Estimates, from a fitted model

For each compound: ML-estimated volume per atom [Å³]; ML-estimated bulk modulus [gigapascals]; ML-estimated enthalpy of formation [eV atom⁻¹]; ML-estimated total thermal conductivity [W/(m K)]
Zr3Pt8, 16.1 227 -1.07 14.4
Ag6HgC6Cl2OF2, 16.9 35.4 -0.21 0.57
DySbAu, 24 82 -0.88 1.78
NaInW1.75Te0.25O8, 12.2 106 -2.09 2.59
Ba2La4Se3Br6O32, 16.0 52 -1.41 1.19
Sb5H4AgClO3S, 18.5 25.9 -0.60 0.84
LiTi2GeH3O8, 10.0 72 -2.24 1.83
triclinic Nb2V2P4NO17 [P1, no. 1], 12.8 58 -2.51 2.75